Estimates, from a fitted model

Columns: ML-estimated α_L [ppm/°C]; ML-estimated volume modulus [GPa]; ML-estimated Vickers hardness [GPa]; ML-estimated volume per atom V₀ [Å³]
Co13Gd | 11, 166, 4.1, 12.5
La3O14Si4Y | 7.1, 122, 7.8, 13.2
Na0.99Fe0.45Ni0.55O2 | 11, 116, 6.4, 10.5
P13S16Sc | 20, 14.5, 1.2, 24
cobalt tetraboride (CoB4) (#71) | 7.8, 245, 22, 7.3
N3WY | 6.9, 94, 8, 14.3
CuPtSe2 | 9, 74, 1.7, 19.8
Al4C8Hf3Mo6Ta3 | 8, 213, 5.4, 12.9